# Values estimated by a neural network (not first-principles results)

Crystal  Symmetry  Method  Hyperbolic spectral bandwidth Δ(ħω) [eV]
ErNiGa  P-62m  ML-r²SCAN  0.000
Pt₃Ni₉Al₂La₆  Pmmm, No. 47  ML-r²SCAN  0.000
Ag₂Cu₆Zn₄AlMg₄  R3̄m, No. 166  ML-r²SCAN  0.000
Mo4Ir5Cu  P4/mmm  ML-r²SCAN  0.000